{"compound": "Ba2P2O7", "space_group": "#12", "system": "(1 1 -1) slab, from the bulk band edges", "method": "ML-DFT-r2SCAN", "electron affinity (EA) [eV]": 0.8}
{"compound": "Al6TeO12", "space_group": "R-3", "system": "(10-14) surface, from the bulk band edges", "method": "ML-DFT-HSE06", "electron affinity (EA) [eV]": 3.1}
{"compound": "SrCa2B2Te6", "space_group": "#156", "system": "(01-11) slab, from the bulk band edges", "method": "ML-DFT-HSE06", "electron affinity (EA) [eV]": 3.3}
{"compound": "Lu2Ge2O7", "space_group": "P41212", "system": "(100) surface, from the bulk band edges", "method": "ML-DFT-HSE06", "electron affinity (EA) [eV]": 3.6}
{"compound": "Mg7AlSbTe7", "space_group": "Pmm2", "system": "(021) surface, from the bulk band edges", "method": "ML-DFT-HSE06", "electron affinity (EA) [eV]": 3.3}
{"compound": "BP", "space_group": "#36", "system": "(0 0 1) slab, from the bulk band edges", "method": "ML-DFT-HSE06", "electron affinity (EA) [eV]": 3.9}
{"compound": "Zn3MgS4", "space_group": "I-42m", "system": "(110) surface, from the bulk band edges", "method": "ML-DFT-r2SCAN", "electron affinity (EA) [eV]": 3.4}
{"compound": "K2ZnSnSe4", "space_group": "P4/nbm", "system": "(201) surface, from the bulk band edges", "method": "ML-DFT-r2SCAN", "electron affinity (EA) [eV]": 3.0}
{"compound": "LuNbO4", "space_group": "#88", "system": "(3 2 1) slab, from the bulk band edges", "method": "ML-DFT-r2SCAN", "electron affinity (EA) [eV]": 3.4}
{"compound": "Mg5TeSe4", "space_group": "#43", "system": "(1 1 0) slab, from the bulk band edges", "method": "ML-DFT-r2SCAN", "electron affinity (EA) [eV]": 3.3}
{"compound": "Ho4Si2O7S3", "space_group": "#141", "system": "(1 0 1) slab, from the bulk band edges", "method": "ML-r²SCAN+U", "remark": "4f levels left out", "electron affinity (EA) [eV]": 2.9}
{"compound": "Mo5ReSe8", "space_group": "#1", "system": "(0 1 1) slab, from the bulk band edges", "method": "ML-r²SCAN+rVV10", "electron affinity (EA) [eV]": 4.7}
{"compound": "Sn(SeCN)F", "space_group": "#62", "system": "(0 0 1) slab, from the bulk band edges", "method": "ML-DFT-HSE06", "electron affinity (EA) [eV]": 2.9}
{"compound": "BaSrH2F6", "space_group": "#15", "system": "(3 1 -1) slab, from the bulk band edges", "method": "ML-DFT-r2SCAN", "electron affinity (EA) [eV]": 1.0}
{"compound": "Na2CuPuCl8", "space_group": "#2", "system": "(0 1 -1) slab, from the bulk band edges", "method": "ML-r²SCAN+rVV10", "electron affinity (EA) [eV]": 6.3}
{"compound": "Mg2GaTaO6", "space_group": "#87", "system": "(1 1 0) slab, from the bulk band edges", "method": "ML-DFT-r2SCAN", "electron affinity (EA) [eV]": 2.2}
{"compound": "SrAlBr2(Br2)", "space_group": "P-1", "system": "(001) surface, from the bulk band edges", "method": "ML-DFT-r2SCAN", "electron affinity (EA) [eV]": 2.6}
{"compound": "RaCr2Si2O8", "space_group": "C2/c", "system": "(110) surface, from the bulk band edges", "method": "ML-DFT-r2SCAN", "electron affinity (EA) [eV]": 3.0}
{"compound": "CaCuTeSeO8", "space_group": "C2/m", "system": "(010) surface, from the bulk band edges", "method": "ML-DFT-r2SCAN", "electron affinity (EA) [eV]": 5.7}
{"compound": "Cs2FeP2", "space_group": "Cmcm", "system": "(110) surface, from the bulk band edges", "method": "ML-DFT-HSE06", "electron affinity (EA) [eV]": 0.8}
{"compound": "P2S2Se", "space_group": "#166", "system": "(01-111) slab, from the bulk band edges", "method": "ML-r²SCAN+rVV10", "electron affinity (EA) [eV]": 4.6}
{"compound": "GaAl3Sb4", "space_group": "P-43m", "system": "(110) surface, from the bulk band edges", "method": "ML-DFT-r2SCAN", "electron affinity (EA) [eV]": 4.1}
{"compound": "Li2Mo2Se3", "space_group": "#2", "system": "(0 1 -1) slab, from the bulk band edges", "method": "ML-DFT-HSE06", "electron affinity (EA) [eV]": 3.0}
{"compound": "Na2Cu2SeO6", "space_group": "C2/m", "system": "(10-1) surface, from the bulk band edges", "method": "ML-DFT-r2SCAN", "electron affinity (EA) [eV]": 3.7}
{"compound": "MgBaO2", "space_group": "#26", "system": "(0 1 0) slab, from the bulk band edges", "method": "ML-DFT-HSE06", "electron affinity (EA) [eV]": -0.1}
{"compound": "MgGeO3", "space_group": "P1", "system": "(011) surface, from the bulk band edges", "method": "ML-DFT-HSE06", "electron affinity (EA) [eV]": 3.7}
{"compound": "TaVO5", "space_group": "#129", "system": "(1 0 1) slab, from the bulk band edges", "method": "ML-DFT-HSE06", "electron affinity (EA) [eV]": 6.3}
{"compound": "Ra4HfTi3O12", "space_group": "#107", "system": "(1 0 0) slab, from the bulk band edges", "method": "ML-DFT-HSE06", "electron affinity (EA) [eV]": 1.9}
{"compound": "AlSi4As", "space_group": "Pmn21", "system": "(110) surface, from the bulk band edges", "method": "ML-DFT-HSE06", "electron affinity (EA) [eV]": 4.0}
{"compound": "SrAg2SiTe2O2", "space_group": "#5", "system": "(1 0 -1) slab, from the bulk band edges", "method": "ML-DFT-r2SCAN", "electron affinity (EA) [eV]": 3.5}
{"compound": "SrLi3SbSe4S2", "space_group": "C2", "system": "(011) surface, from the bulk band edges", "method": "ML-r²SCAN+rVV10", "electron affinity (EA) [eV]": 4.0}
{"compound": "Ba3SrS4", "space_group": "#123", "system": "(0 0 1) slab, from the bulk band edges", "method": "ML-DFT-HSE06", "electron affinity (EA) [eV]": 1.8}